Estimates, from a fitted model

Each compound, then its ML-estimated optical dielectric constant
Ge3As2 | 20.9
phosphorus trifluoride (PF3) [Ama2, orthorhombic] | 1.90
Sn0.086Si0.914 | 12.6
Mn3Al1.8Ga0.2Si3O12 | 3.23
PrNbO4 | 4.55
BaLa2PbO5 | 4.75
Pb1.83Mg0.3Nb1.7O6.39 [Fd-3m, cubic] | 5.6
Rb6GaSi3As7 | 6.0
SrFe2B2O7 | 3.75
Al0.41In0.0297Fe0.0003Ga0.56N | 4.66
HgCr2S3.2O0.8 | 7.9
TlInO2 | 5.8
Ga0.046Al0.64In0.13B0.184N [P63mc, hexagonal] | 4.44
Cs3Ba3Sc2Cl15 | 2.79
In2Sn2O7 [Fd-3m, cubic] | 4.17
BiH3 | 6.7
BaHf(AsO4)2 | 3.07
Bi0.28Y0.72VO4 | 4.48
boron monoxide (BO) | 2.92
CsAlBr2F10 | 2.32
Li3Ta3Si5O19 | 3.07
Nb1.07S0.8O1.2 | 12.7
dysprosium ruthenate (Dy2Ru2O7) | 6.8
BeGeP2 | 9.3
Ca2Mg4Ge3 | 15.4
Sr6Ga5P9 | 8.4
Sr2MgF6 | 2.03
Al0.21Sc0.07In0.04Ga0.68N | 4.95
Tb2Pt2O7 | 5.9
Na4TaCoF11 | 2.00
K4BiTeP8S6 | 6.1
K2MgO2 | 2.69